Values estimated by a neural network for possibly hypothetical materials (not simulated directly):

- amorphous silver-germanium-tellurium (7 at.% Ag, 14 at.% Ge and 79 at.% Te): ML-r2SCAN+rVV10 (remark: a learned potential made the glass) mass density (ρ) 5.86 g/cm3
- amorphous Ge12Te48Se40: ML-r2SCAN+rVV10 (remark: a learned potential made the glass) mass density (ρ) 5.02 g/cm3
- a-Nb-Si-Pb-O (cation ratio Nb:Si:Pb = 55:36:9): ML-r2SCAN+rVV10 (remark: a learned potential made the glass) mass density (ρ) 3.83 g/cm3
- amorphous Te76Ba18Ti6 oxide: ML-r2SCAN+rVV10 (remark: a learned potential made the glass) mass density (ρ) 5.39 g/cm3
- a-(Te<sub>0.6</sub>Ti<sub>0.4</sub>)O<sub>2</sub>: ML-r2SCAN+rVV10 (remark: a learned potential made the glass) mass density (ρ) 4.95 g/cm3
- a-(In<sub>0.7</sub>Ga<sub>0.16</sub>Al<sub>0.14</sub>)<sub>2</sub>O<sub>3</sub>: ML-r2SCAN+rVV10 (remark: a learned potential made the glass) mass density (ρ) 6.21 g/cm3
- a-Sn-Ca-Zn-O (cation ratio Sn:Ca:Zn = 74:13:13): ML-r2SCAN+rVV10 (remark: a learned potential made the glass) mass density (ρ) 6.08 g/cm3
- amorphous Au73Ga27 oxide: ML-r2SCAN+rVV10 (remark: a learned potential made the glass) mass density (ρ) 7.90 g/cm3
- a-Nb-Sn-Sr-O (cation ratio Nb:Sn:Sr = 47:38:15): ML-r2SCAN+rVV10 (remark: a learned potential made the glass) mass density (ρ) 5.25 g/cm3
- cobalt-barium-germanium metallic glass (79 at.% Co, 12 at.% Ba and 9 at.% Ge): ML-r²SCAN (remark: a learned potential made the glass) mass density (ρ) 7.35 g/cm3
- a-Hf<sub>18.5</sub>Si<sub>9.8</sub>Al<sub>8</sub>O<sub>53.5</sub>N<sub>10.2</sub>: ML-r2SCAN+rVV10 (remark: a learned potential made the glass) mass density (ρ) 6.56 g/cm3
- a-Hf<sub>33.5</sub>Si<sub>5</sub>O<sub>30.8</sub>N<sub>30.8</sub>: ML-r2SCAN+rVV10 (remark: a learned potential made the glass) mass density (ρ) 9.30 g/cm3
- amorphous Te46Lu25Mg24Si5 oxide: ML-r2SCAN+rVV10 (remark: a learned potential made the glass) mass density (ρ) 5.88 g/cm3
- a-Zr-La-Ta-Al-O (cation ratio Zr:La:Ta:Al = 29:26:23:22): ML-r2SCAN+rVV10 (remark: a learned potential made the glass) mass density (ρ) 6.05 g/cm3
- a-(Al<sub>0.75</sub>La<sub>0.15</sub>Bi<sub>0.1</sub>)<sub>2</sub>O<sub>3</sub>: ML-r2SCAN+rVV10 (remark: a learned potential made the glass) mass density (ρ) 4.51 g/cm3
- amorphous germanium-arsenic-antimony-selenium (32 at.% Ge, 16 at.% As, 18 at.% Sb and 34 at.% Se): ML-r2SCAN+rVV10 (remark: a learned potential made the glass) mass density (ρ) 5.06 g/cm3
- a-Si-Al-Zr-O (cation ratio Si:Al:Zr = 41:32:27): ML-r2SCAN+rVV10 (remark: a learned potential made the glass) mass density (ρ) 3.36 g/cm3
- a-Si-P-Ca-O (cation ratio Si:P:Ca = 67:21:12): ML-r2SCAN+rVV10 (remark: a learned potential made the glass) mass density (ρ) 2.39 g/cm3
- amorphous In66As20Al14 oxide: ML-r2SCAN+rVV10 (remark: a learned potential made the glass) mass density (ρ) 5.96 g/cm3
- a-Mg-Hf-Si-O (cation ratio Mg:Hf:Si = 40:35:25): ML-r2SCAN+rVV10 (remark: a learned potential made the glass) mass density (ρ) 5.57 g/cm3
- amorphous Al67In23N10 oxide: ML-r2SCAN+rVV10 (remark: a learned potential made the glass) mass density (ρ) 4.28 g/cm3
- amorphous yttrium-gallium-selenium-sulfur (50 at.% Y, 19 at.% Ga, 17 at.% Se and 14 at.% S): ML-r2SCAN+rVV10 (remark: a learned potential made the glass) mass density (ρ) 5.06 g/cm3
- amorphous La74Se20Hf6 oxide: ML-r2SCAN+rVV10 (remark: a learned potential made the glass) mass density (ρ) 6.13 g/cm3
- Fe<sub>7</sub>W<sub>3</sub> metallic glass: ML-r²SCAN (remark: a learned potential made the glass) mass density (ρ) 12.02 g/cm3